Estimated by a model fitted to DFT

[ML-estimated r2SCAN] HfZrO4, Ar(i)^0, ordered ferroelectric: migration enthalpy = 1.52 eV
[estimated HSE06] α-quartz SiO2, S occupying one O site directly beside an interstitial F atom: defect-pair binding energy for S_O(+1) + F_i(+1) → S_O–F_i(+2) = 2.76 eV
[surrogate HSE06] rutile GeO2 (P42/mnm), missing germanium atom beside lutetium substituting for germanium: pair binding energy at total charge -4 = 0.04 eV
[ML-estimated HSE06] baddeleyite (ZrO2), one Ti atom in place of a host Zr atom next to the Sb_Zr substitutional defect: binding energy for E_F pinned at the conduction band's bottom = -0.13 eV
[surrogate HSE06] beta-Si3N4, O on N's site next to interstitial Cr (remark: shallow levels aren't counted): E(+3/+2) − E_VBM = 0.27 eV
[ML-estimated HSE06] germanium, single Co interstitial and the Ge monovacancy on neighbouring sites: binding energy (positive if they attract) (v_Ge(-1) + Co_i(+1) → v_Ge–Co_i(0)) = 1.26 eV
[ML-HSE06] SiC (P63mc), As_i in charge state 0, 4H: rate-limiting migration barrier = 1.69 eV
[ML-estimated r2SCAN] HfO2, interstitially diffusing W carrying total charge +6, monoclinic: migration barrier = 2.44 eV
[ML-r2SCAN] NiSi2, Se_Si + V_Si complex, fluorite-type: migration barrier = 1.59 eV
[ML-predicted HSE06] α-Al2O3 (R-3c), interstitial H next to interstitial Ni (remark: shallow levels aren't counted): thermodynamic +1/-1 level above the valence band = 5.6 eV
[ML-estimated HSE06] bixbyite Y2O3, mobile interstitial Al in the -1 charge state: migration barrier = 1.29 eV
[ML-predicted HSE06] β-Ga2O3, Ba_Ga-Be_Ga complex: binding energy with pair and constituents neutral = 1.44 eV
[ML-estimated HSE06] SiGe, ordered as zinc blende (the real alloy is random), Zn substituting for Si adjacent to a single Sn atom replacing Ge: binding energy, neutral complex from neutral partners = 0.21 eV
[ML-predicted HSE06] diamond cubic Si (Fd-3m), Se substituting for Si next to an extra F atom between lattice sites (remark: shallow levels aren't counted): +1/0 level below the conduction band minimum = 0.03 eV
[surrogate HSE06] ZB GaAs, single La atom replacing Ga in the first coordination shell of the Ga-on-As substitution (remark: shallow levels aren't counted): depth of the -1/-2 level below the CBM = 0.44 eV
[estimated HSE06] diamond, As on C's site next to Ga on C's site (remark: shallow levels aren't counted): ε(+2/+1) referenced to the valence band edge = 0.35 eV
[ML-predicted HSE06] ZnTe (F-43m), 1NN complex of W on the Zn sublattice with substitutional Ge on the Zn site (remark: shallow levels aren't counted): distance of the 0/-1 level below the conduction band = 0.24 eV
[ML-predicted HSE06] cubic BAs (F-43m), one F atom in place of a host As atom in the first coordination shell of one Fe atom in place of a host B atom: binding energy (positive if they attract) (F_As(+1) + Fe_B(-1) → F_As–Fe_B(0)) = 2.06 eV
[ML-predicted HSE06] wurtzite GaN, La on Ga's site next to interstitial N (remark: shallow levels aren't counted): +1/0 charge-state transition energy above the VBM = 1.73 eV
[estimated HSE06] zinc-blende ZnSe, C occupying one Se site immediately neighbouring C at a site normally held by Zn (remark: shallow levels aren't counted): 0/-2 ionization level above the VBM = 2.09 eV
[ML-HSE06] 2H-WS2 (P63/mmc), nearest-neighbour pair of Cu at an interstitial site and Al occupying one W site: binding energy when E_F lies at the valence band's top = 0.81 eV
[ML-estimated HSE06] fluorite CaF2, Sc on Ca's site next to Ta on Ca's site (remark: shallow levels aren't counted): transition level below conduction band (-2/-3) = 0.08 eV
[surrogate r2SCAN] InGaZnO4 (P2/m), interstitial Fe diffusion, ordered crystalline, charge +1: kinetic barrier to long-range diffusion = 0.37 eV
[ML-predicted HSE06] HfSiO4 (I41/amd), nearest-neighbor pair of Y in place of one Si atom and a Ta_Hf substitution: binding energy evaluated at the conduction band's bottom = -0.82 eV
[ML-estimated r2SCAN] ZnO (P63mc), -2 state of Re_Zn + V_Zn complex, wurtzite: kinetic barrier to long-range diffusion = 1.55 eV
[ML-estimated HSE06] orthorhombic Si2N2O, Ga substituting for Si next to a vacant N site (remark: shallow levels aren't counted): location of ε(-1/-2) above the valence band edge = 4.73 eV
[ML-predicted HSE06] rutile TiO2, chlorine atom occupying an oxygen site next to interstitial fluorine: charge-conserving binding energy for Cl_O(+1) + F_i(-1) → Cl_O–F_i(0) = 0.26 eV
[ML-HSE06] tetragonal SrTiO3, lanthanum at a strontium site next to substitutional tantalum on the strontium sublattice: energy released by the reaction La_Sr(+1) + Ta_Sr(+3) → La_Sr–Ta_Sr(+4) = -0.09 eV
[ML-estimated HSE06] wurtzite BeO (P63mc), B-on-Be substitution immediately neighbouring substitutional Nb on the Be site: binding energy (positive if they attract) (B_Be(-1) + Nb_Be(-1) → B_Be–Nb_Be(-2)) = 1.83 eV
[estimated r2SCAN] rhombohedral YOF, interstitial W in charge state +6: long-range migration barrier = 2.47 eV
[ML-predicted HSE06] bixbyite In2O3 (Ia-3), nearest-neighbour pair of Ca on the In sublattice and Na substituting for In: pair binding energy (Ca_In(0) + Na_In(0) → Ca_In–Na_In(0)) = 1.28 eV